Rough figures, taken from calculations and perturbed at random

We ran approximate HSE06 on Sr at a site normally held by Hf and C substituting for O on neighbouring sites in monoclinic HfO2 in P21/c and found that its binding energy at E_F = mid-gap is 2.62 eV.

When an In atom occupying a Ga site beside a C atom occupying an O site in β-Ga2O3 is calculated with approximate HSE06, the binding energy with pair and constituents neutral is -0.77 eV.

When the C_Si-Ga_Si complex in alpha-quartz SiO2 in P3221 is calculated with approximate HSE06 (remark: the host may rearrange around C_Si–Ga_Si(+1)), the binding energy for C_Si(+1) + Ga_Si(0) → C_Si–Ga_Si(+1) is 0.38 eV.

We ran approximate HSE06 on an extra H atom between lattice sites adjacent to Mg at a site normally held by Ga in wurtzite GaN in P63mc and found that its binding energy (positive if they attract) (between neutral defects) is 3.97 eV.